Surrogate-model predictions

{"formula": "F-43m TiPtSn(100) on Fm-3m CaS(100)", "xc": "estimated r2SCAN+rVV10", "work of separation [J/m²]": 0.81}
{"formula": "C2/m Sc2Si2O7(110) on F-43m LiAlSi(110)", "xc": "estimated r2SCAN+rVV10", "work of separation [J/m²]": 0.81}
{"formula": "AuSn(10-11) [P6_3/mmc]/Nb3Al2C(100) [P4_132] junction", "xc": "estimated r2SCAN+rVV10", "work of separation [J/m²]": 2.73}
{"formula": "P2/c ScNbO4(110) on Fm-3m Cs2TeCl6(110)", "xc": "estimated r2SCAN+rVV10", "work of separation [J/m²]": 0.29}